All results below come from a machine-learned surrogate that estimates what the named method would give; none is a calculation or measurement. Some random noise has been added.

For the pair binding energy (positive if bound) for neutral pair from neutral constituents for a defect pair of substitutional silicon on the sulfur site and substitutional selenium on the sulfur site (Si_S–Se_S) in zinc-blende ZnS (F-43m), the estimated HSE06 value is 0.6 eV.
For reference, the estimated HSE06 pairing energy for neutral defects (positive = bound) for the As_Hf–Ag_i pair in monoclinic HfO2 (#14) is 2.1 eV.
The entry for a complex of an interstitial platinum atom and a titanium substitutional on calcium in CaF2 (calcium fluoride) (Fm-3m, cubic) records the estimated HSE06 association energy for neutral defects (energy released on pairing) as about 2.81 eV.
The estimated HSE06 number for the binding energy (positive if they attract) (between neutral defects) of the Ag_i-Zn_i complex in zinc-blende BAs is 1.1 eV.
The table lists the estimated HSE06 pairing energy (positive = bound) for neutral pair from neutral constituents for As on Cd's site next to interstitial Al in zinc-blende CdTe (F-43m) as 2.49 eV.
Modelling the B(i)-Co(i) complex in monoclinic zirconium dioxide (P21/c) with estimated HSE06, one finds that the E_b (neutral pair from neutral constituents, > 0 is attractive) is 0.66 eV.
For a system consisting of a Mo–Si defect pair (Mo(i)–Si(C)) in cubic carbon (Fd-3m), the estimated HSE06 binding energy (positive if they attract) (between neutral defects) is -0.2 eV.
Modelling Ba on W's site next to Li on W's site in 2H-WSe2 (P63/mmc) with estimated HSE06, one finds that the binding energy E_b for neutral defects (positive if bound) is 1.1 eV.
The entry for a defect pair of an interstitial Al atom and an interstitial W atom in CuAu-type InGaAs2 (an ordered alloy) records the estimated HSE06 association energy (positive means attraction) for neutral defects as about 1.33 eV.
Next is N at an interstitial site complexed with Br substituting for O in tetragonal stannous oxide, where estimated HSE06 puts the binding energy (positive if they attract) (between neutral defects) at 0.6 eV.
